Estimated by a model fitted to DFT

Within ML-estimated HSE06, the nearest-neighbour configuration of C substituting for In and the Zn_In substitutional defect in bixbyite In2O3 (remark: shallow levels aren't counted) is found to have a ε(+1/0) above the valence band maximum of 1.07 eV. Within ML-predicted HSE06, the Sb_Zr substitutional defect directly beside an extra Cr atom between lattice sites in Hf0.5Zr0.5O2 in hafnia's polar orthorhombic form, with Hf and Zr in alternate (001) planes (remark: shallow levels aren't counted) is found to have a transition level above valence band (+2/+1) of 3.47 eV. The C-on-N substitution adjacent to Te substituting for N in wurtzite AlN was studied in surrogate HSE06, where its binding energy of the complex formed via C_N(+1) + Te_N(+1) → C_N–Te_N(+2) equals 1.26 eV. Within estimated HSE06, the Ca_Al-Ta_Al complex in α-Al2O3 is found to have a binding energy of the pair in charge state +1 of 1.15 eV. Within surrogate HSE06, a complex of Cu replacing a Si atom and a S atom occupying an O site in α-quartz SiO2 [P3221] is found to have a binding energy (attraction positive) for Cu_Si(0) + S_O(+1) → Cu_Si–S_O(+1) of 5.29 eV. The first-neighbour pair formed by the Fe_i defect and an interstitial Fe atom in silicon was studied in ML-predicted HSE06, where its binding energy (Fermi level at the conduction band's bottom) equals 0.35 eV. Within ML-estimated HSE06, Ga in place of one N atom paired with interstitial H in wurtzite GaN is found to have an energy released by the reaction Ga_N(+1) + H_i(+1) → Ga_N–H_i(+2) of 0.25 eV. F on O's site next to interstitial vanadium (V, which isn't a vacancy) in InGaZnO4 [P2/m] (an ordered alloy) was studied in estimated DFT-HSE06, where its binding energy of the complex for Fermi level at the conduction band minimum (energy cost of separating the pair) equals 0.21 eV. Within estimated HSE06, interstitial H immediately neighbouring a single Si atom replacing O in o-HfO2 [Pca21] (remark: shallow levels aren't counted) is found to have a transition level for +7/+5 relative to the VBM of 1.83 eV. Within ML-predicted HSE06, a nearest-neighbor pair of N at an O site and Fe substituting for Zr in m-ZrO2 is found to have a binding energy, neutral complex from neutral partners of 1.68 eV. One Ni atom in an interstitial position next to Fe occupying one Ga site in β-Ga2O3 was studied in ML-predicted HSE06, where its binding energy evaluated at the host's own trapped hole's level equals -0.34 eV. Within ML-predicted HSE06, a complex of Mg at a Si site and Pt on the C site in 4H-SiC [P63mc] is found to have a pair binding energy at total charge -1 of 2.17 eV. Within ML-predicted HSE06, Br interstitial with charge -1 in CdTe [F-43m] (zinc-blende) is found to have a rate-limiting migration barrier of 0.87 eV. Within surrogate HSE06, the Nb_Ge-Se_O complex in quartz-type GeO2 is found to have a neutral-state association energy of 0.39 eV. Within ML-HSE06, a complex of germanium at a tungsten site and a hydrogen atom at an interstitial site in 2H-WSe2 [P63/mmc] is found to have a binding energy evaluated at mid-gap of 1.19 eV. Substitutional potassium on the zirconium sublattice beside indium substituting for silicon in ZrSiO4 [I41/amd] was studied in estimated HSE06, where its energy released by the reaction In_Si(-1) + K_Zr(0) → In_Si–K_Zr(-1) equals 0.42 eV. Within surrogate HSE06, Ga on Zn's site next to Zr on Zn's site in zinc-blende ZnSe is found to have an energy lowering upon pairing, Ga_Zn(+1) + Zr_Zn(0) → Ga_Zn–Zr_Zn(+1) of 0.23 eV. Within ML-HSE06, boron substituting for nitrogen paired with substitutional germanium on the boron sublattice in h-BN [P63/mmc] is found to have a binding energy of the -1 complex of 2.97 eV.